Machine-learning estimates, not calculations

Calculations on a vacancy of O next to interstitial vanadium (V, which isn't a vacancy) in HfO2 (Pca21) with estimated HSE06 (remark: shallow levels aren't counted) yield an ε(+3/+4) − Ev of 2.61 eV.
With surrogate HSE06, we obtain for a B_Al substitution next to an extra, interstitial Co atom in B3 AlAs a binding energy, neutral complex from neutral partners of 0.25 eV.
Calculations on Ta_i with charge +1 in ZnSe (F-43m) (zinc-blende) with ML-predicted r2SCAN yield a migration barrier of 1.22 eV.
With estimated HSE06, we obtain for S at a site normally held by P next to the Ti_In substitutional defect in zinc-blende InP a binding energy (positive if they attract) (between neutral defects) of 0.13 eV.
Calculations on Li on Ce's site next to a vacancy of O in ceria (CeO2) (Fm-3m) with ML-predicted HSE06 (remark: shallow levels aren't counted) yield a charge transition level (+1/0) below the conduction band minimum of 2.29 eV.
Calculations on a complex of tellurium at a nitrogen site and a Co_i interstitial in wurtzite AlN with estimated HSE06 yield a charge-neutral pair binding energy of 1.45 eV.
Calculations on a vacancy on the As sublattice in the first coordination shell of a single Re atom replacing In in In0.5Ga0.5As, with In and Ga in alternate (001) planes (the real alloy is mostly random) with ML-predicted HSE06 yield a charge-neutral pair binding energy of 0.34 eV.
Calculations on a nearest-neighbor pair of interstitial Co and a V_N vacancy in alpha-GaN with surrogate HSE06 (remark: shallow levels aren't counted) yield a transition level for +1/0 relative to the VBM of 2.63 eV.
Calculations on the Sc_Ca-H_i pair in alpha-CaF2 with estimated HSE06 (remark: shallow levels aren't counted) yield a thermodynamic charge transition level (-1/-2) from the valence band of 9.33 eV.
With ML-estimated HSE06, we obtain for a complex of zirconium replacing an aluminum atom and a Na_i interstitial in alpha-Al2O3 (R-3c) a binding energy of the pair in charge state -1 of 1.8 eV.
Calculations on one C atom in place of a host Ga atom as a nearest neighbour of Fe occupying one Ga site in zinc-blende GaAs with ML-HSE06 (remark: shallow levels aren't counted) yield an energy of the +1/0 transition above the valence band top of 0.18 eV.
With estimated HSE06, we obtain for Mg on Zr's site next to interstitial Be in monoclinic ZrO2 a binding energy (positive if they attract) (Fermi level at mid-gap) of 1.67 eV.